A fitted model's guesses (not first-principles results).

According to ML-DFT (r2SCAN), Sm3Ru2O9 (space group P-1) has an elastic constant C44 of 75.6 GPa. At the ML-DFT (r2SCAN) level, ScRh4PdIn2 (space group P4/mmm) shows an elastic constant C44 of 93.7 GPa. According to ML-r2SCAN+rVV10, Mn2Sn4As2P (space group C2) has an elastic constant C44 of 28.6 GPa. According to ML-DFT (r2SCAN), Ba18SnP2Au6 (space group Pnnm) has an elastic constant C44 of 8.2 GPa. At the ML-r2SCAN+rVV10 level, SnP2S6 (space group R3) shows an elastic constant C44 of 7.6 GPa. According to ML-DFT (r2SCAN), Y5GaS4 (space group Immm) has an elastic constant C44 of 44.8 GPa. According to ML-r2SCAN+rVV10 and r2SCAN, Al2SbAs (space group I-42d) has an elastic constant C44 of 48.6 GPa. At the ML-DFT (r2SCAN) level, Bi2(CN2)3 (space group C2/c) shows an elastic constant C44 of 21.0 GPa. At the ML-r2SCAN+rVV10 level, Zr3TaO8 (space group R-3m) shows an elastic constant C44 of 64.0 GPa. According to ML-DFT (r2SCAN), Sr2Au3Ga (space group Cm) has an elastic constant C44 of 23.5 GPa. At the ML-DFT (r2SCAN) level, Ca2Mg3Pd2Ga (space group Cm) shows an elastic constant C44 of 32.5 GPa. At the ML-DFT (r2SCAN) level, Nb4AlC2Pt (space group P3m1) shows an elastic constant C44 of 116.2 GPa. At the ML-DFT (r2SCAN) level, Ag4Sn (space group I4/m) shows an elastic constant C44 of 36.7 GPa. At the ML-DFT (r2SCAN) level, Zr4NiP (space group P4/mcc) shows an elastic constant C44 of 62.6 GPa. At the ML-DFT (r2SCAN) level, Y3Mg2RhCu2Sn (space group Amm2) shows an elastic constant C44 of 31.5 GPa. According to ML-DFT (r2SCAN), Ti4ZnC2S (space group P-6m2) has an elastic constant C44 of 81.0 GPa. At the ML-DFT (r2SCAN) level, Hf2Mg3ScNi6 (space group R3m) shows an elastic constant C44 of 45.8 GPa. At the ML-DFT (r2SCAN) level, IrPtNiIn (space group Pmmm) shows an elastic constant C44 of 109.1 GPa. At the ML-DFT (r2SCAN) level, YSO4 (space group P21/c) shows an elastic constant C44 of 51.5 GPa. At the ML-DFT (r2SCAN) level, SnV4Se4S4 (space group F-43m) shows an elastic constant C44 of 38.6 GPa. At the ML-DFT (r2SCAN) level, ZnAuF6 (space group P21/c) shows an elastic constant C44 of 33.4 GPa. According to ML-r2SCAN+rVV10 and r2SCAN, Al4Se3S (space group P63mc) has an elastic constant C44 of 6.5 GPa. At the ML-DFT (r2SCAN) level, Th6Fe2CuN4 (space group C2/c) shows an elastic constant C44 of 54.0 GPa. According to ML-DFT (r2SCAN), CaY3Ru (space group Pm-3m) has an elastic constant C44 of 19.8 GPa.